Estimates from a network trained on simulations for known or invented materials

| compound | functional | remark | Young's modulus [GPa] |
|---|---|---|---|
| amorphous Sc42Si30Ir28 oxide | ML-r2SCAN+rVV10 | a learned potential made the glass | 94 |
| Fe0.34B0.29Co0.27Ni0.1 metallic glass | ML-r²SCAN | a learned potential made the glass; the modulus is about 15% above a fully relaxed glass's | 191 |
| a-In0.83Zn0.1Ge0.07O1.48 | ML-r2SCAN+rVV10 | a learned potential made the glass | 106 |
| a-Sn0.66Zn0.29Ge0.05O1.71 | ML-r2SCAN+rVV10 | a learned potential made the glass | 119 |
| a-Hf0.4Si0.29Y0.23Ti0.08O1.89 | ML-r2SCAN+rVV10 | a learned potential made the glass | 110 |
| a-Ti0.62Zn0.33Nb0.05O1.7 | ML-r2SCAN+rVV10 | a learned potential made the glass | 112 |
| amorphous Nb71Ti20N9 at 2.616 g/cm³ | ML-r2SCAN+rVV10 | a learned potential made the glass | 145 |
| amorphous Sb28Ta34Se38 | ML-r2SCAN+rVV10 | a learned potential made the glass | 53 |
| a-P0.5Sn0.5O2.25 | ML-r2SCAN+rVV10 | a learned potential made the glass | 71 |
| Co0.51Fe0.33Nb0.16 metallic glass | ML-r²SCAN | a learned potential made the glass; the modulus is about 15% above a fully relaxed glass's | 155 |
| a-Ge0.59Te0.35Si0.06 | ML-r2SCAN+rVV10 | a learned potential made the glass | 43.3 |
| a-Hf0.67Nb0.19Y0.14O2.02 | ML-r2SCAN+rVV10 | a learned potential made the glass | 132 |
| amorphous silicon-carbon-hydrogen (20 at.% Si, 55 at.% C and 25 at.% H, ρ = 2.353 g/cm³) | ML-r2SCAN+rVV10 | a learned potential made the glass | 186 |
| amorphous Si94Al6 oxide | ML-r2SCAN+rVV10 | a learned potential made the glass | 70 |
| amorphous Pb45Zr24Mo23Ta8 oxide | ML-r2SCAN+rVV10 | a learned potential made the glass | 44.8 |
| amorphous Si53Bi37Hf10 oxide | ML-r2SCAN+rVV10 | a learned potential made the glass | 61 |